Machine-learning estimates, not calculations

Compound; Case; Functional; Complex binding energy, Cd_Hf(-2) + Mn_i(+4) → Cd_Hf–Mn_i(+2) [eV]
ferroelectric orthorhombic HfO2; Cd on Hf's site next to interstitial Mn; surrogate HSE06; 2.47